Machine-learning estimates for possibly hypothetical materials (not first-principles results)

According to ML-r2SCAN, thallium in cobalt at 450 K has a free energy of solute segregation to grain boundaries of -0.94 eV.

According to an ML model of a dielectric-dependent hybrid + spin-orbit coupling, the Ba$_{0.5}$Ca$_{0.5}$TiO$_3$/LaAlO$_3$ heterojunction, pseudomorphic on LaGaO$_3$(001) (remark: this method failed a lab check) has a valence band discontinuity ΔE$_v$ (positive if higher in Ba$_{0.5}$Ca$_{0.5}$TiO$_3$) of 0.18 eV.

According to ML-r2SCAN, Pd$_7$ScSr$_2$P$_3$ [I$\bar{4}$m2] has an electron-phonon resistivity at 300 K of 35.8 uOhm cm.

At the ML-r²SCAN+rVV10 level, TlSc(BO3)2 [R-3] shows a modulus of elasticity in shear of 67 GPa.

At the ML-r²SCAN with HSE06's shift level, amorphous Si95Ca5 oxynitride with 17% N (remark: a learned potential made the glass; this method failed a lab check) shows a predicted Tauc gap of 5.93 eV.

According to ML-r²SCAN+rVV10, Zn(SeO$_4$)$_2$·2H$_2$O [P2$_1$/c] has a hole effective mass of 6.6 m₀.

According to ML-r2SCAN, the (111) surface of BaLaNb2O3N3 [Pmc21] has an IP of 4.49 eV.

At the ML-r2SCAN level, C$_6$H$_8$N$_4$O$_6$S$_2$ (111) [C2/c] (from the bulk band edges) shows an IP of 6.74 eV.